Properties predicted by machine learning (not first-principles results)

ML-DFT (r2SCAN) gives crystalline Nb3Hf/a-SiO2 (remark: a learned potential made the glass; this method failed a lab check) an effective work function of the metal on the dielectric of 3.84 eV.
ML-DFT (r2SCAN) predicts that largely disordered IrSc on amorphous SiO2 (remark: a learned potential made the glass; this method failed a lab check) has an effective work function of the metal on the dielectric of 3.48 eV.
ML-DFT (r2SCAN) gives crystalline Ta3Ni on amorphous SiO2 (remark: a learned potential made the glass; this method failed a lab check) an effective work function of the metal on the dielectric of 4.07 eV.
ML-DFT (r2SCAN) gives Ni3Cr/a-Al2O3, with 7 O/nm² at the interface (remark: a learned potential made the glass; this method failed a lab check) an effective work function of the metal on the dielectric of 5.76 eV.
ML-DFT (r2SCAN) predicts that BiTa/a-ZrO2 (remark: a learned potential made the glass; this method failed a lab check) has an effective work function of the metal on the dielectric of 4.28 eV.
ML-DFT (r2SCAN) predicts that crystalline W3Cu/a-ZrO2, with 2 O/nm² at the interface (remark: a learned potential made the glass; this method failed a lab check) has an effective work function of the metal on the dielectric of 4.11 eV.
ML-DFT (r2SCAN) gives RhSn on amorphous Al2O3 with 7 O/nm² between them (remark: a learned potential made the glass; this method failed a lab check) an effective work function of the metal on the dielectric of 5.48 eV.
ML-DFT (r2SCAN) predicts that TcZr/a-ZrO2, with 7 O/nm² at the interface (remark: a learned potential made the glass; this method failed a lab check) has an effective work function of the metal on the dielectric of 3.78 eV.
ML-DFT (r2SCAN) predicts that Mo3Ru/a-HfO2, with 2 O/nm² at the interface (remark: a learned potential made the glass; this method failed a lab check) has an effective work function of the metal on the dielectric of 4.19 eV.
ML-DFT (r2SCAN) predicts that AlHf/a-SiO2 (remark: a learned potential made the glass; this method failed a lab check) has an effective work function of the metal on the dielectric of 3.92 eV.
ML-DFT (r2SCAN) gives Rh3Au on amorphous SiO2 (remark: a learned potential made the glass; this method failed a lab check) an effective work function of the metal on the dielectric of 4.77 eV.
ML-DFT (r2SCAN) predicts that crystalline Nb3ScN4/a-SiO2 (remark: a learned potential made the glass; this method failed a lab check) has an effective work function of the metal on the dielectric of 3.55 eV.